Properties predicted by machine learning for known or invented materials

ML-r²SCAN+rVV10 with HSE06 band edges predicts that TiC(100) [Fm3̄m] on a SiC(110) [F4̄3m] substrate (remark: this method failed a lab check) has an electron barrier of 0.54 eV. ML-r²SCAN+rVV10 predicts that Na₂MgPaSe₄ (Cmmm) has a bulk modulus of 45.7 GPa. ML-r²SCAN with HSE06 band edges gives Cr on Pt's site in MnPtS4 (Imma) (remark: further charges may be stable) a transition level above valence band (0/-1) of 0.58 eV. ML-r2SCAN predicts that ZrFeIr₄Ni₂ (P4/mmm) has a predicted band gap of 0.00 eV. ML-r²SCAN+rVV10 with HSE06 band edges gives Pt₃Sn(111)/ML MoSe₂ (remark: this method failed a lab check) an electron barrier of 0.82 eV. ML-r²SCAN+rVV10 with HSE06 band edges predicts that Cu(111) on PbWO4(101) (scheelite structure) has an electron barrier of 1.96 eV. ML-r2SCAN predicts that GdAuO₃ (Pbcm) (absolute temperature 300 K) has an isotopically pure lattice thermal conductivity of 8.6 W/(m K). ML-r2SCAN predicts that non-crystalline Fe₄₅Y₃₆Hf₁₉ (at.%) (remark: a learned potential made the glass) has a density of 7.28 g/cm³. ML-r2SCAN gives the (110) facet of WNb (Pm3̄m) a work function of 4.67 eV. ML-r2SCAN predicts that Ti₂CoNiPt₂Al₂ (P4̄m2) has a plasma frequency of 3.14 eV. ML-r2SCAN predicts that Mg₉Be₂Zn₄Cd₃As₁₂ (P4₂mc) has a shear modulus of 32.7 GPa. ML-r²SCAN+rVV10 gives Rh₆BTe₂ (I4mm) a bulk modulus of 186 GPa. ML-HSE06 with spin–orbit coupling predicts that In0.5Al0.5As0.625P0.375/Al0.4375Ga0.5625As0.125Sb0.875 on InAs(001) (remark: this method failed a lab check) has a hole barrier from the first layer into the second of -0.56 eV. ML-r²SCAN+rVV10 gives a bilayer of GaSnTe (remark: this method failed a lab check) a work of separation of 0.243 J/m². ML-r²SCAN+rVV10 gives monolayer WSi2N4 on NbC(100) a unrelaxed work of separation of 0.43 J/m². ML-r2SCAN gives AlGeAsO₆ (P3̄1c) a shear modulus of 158 GPa.